Estimated by a model fitted to DFT

| Formula | Symmetry | Case | Functional | Remark | Result |
|---|---|---|---|---|---|
| α-Al2O3 | - | Zn_Al-Li_Al associate | ML-predicted HSE06 | shallow levels aren't counted | (+/0) level's depth below the conduction band minimum 7.42 eV |
| alpha-quartz SiO2 | P3221 | interstitial Cu next to interstitial Cu | ML-HSE06 | shallow levels aren't counted | (3+/2+) level's depth below the conduction band minimum 6.88 eV |
| 2H-WSe2 | P63/mmc | As on W's site next to Ca on W's site | ML-estimated HSE06 | shallow levels aren't counted | (2-/3-) level's depth below the conduction band minimum 0.11 eV |
| cubic Y2O3 | - | F_O-C_O associate | ML-predicted HSE06 | shallow levels aren't counted | (7+/5+) level's depth below the conduction band minimum 3.81 eV |
| polar orthorhombic HfO2 | Pca2_1 | Zr_Hf-Sn_Hf associate | ML-predicted HSE06 | shallow levels aren't counted | (0/2-) level's depth below the conduction band minimum 1.44 eV |
| wurtzite AlN | P63mc | In on Al's site next to O on N's site | ML-HSE06 | shallow levels aren't counted | (+/-) level's depth below the conduction band minimum 0.99 eV |
| zinc-blende SiGe | F-43m | K on Ge's site next to interstitial H, an ordered alloy | surrogate HSE06 | shallow levels aren't counted | (0/-) level's depth below the conduction band minimum 0.48 eV |
| Si-I | - | interstitial vanadium atom paired with an interstitial Na atom | surrogate HSE06 | shallow levels aren't counted | (+/0) level's depth below the conduction band minimum 0.22 eV |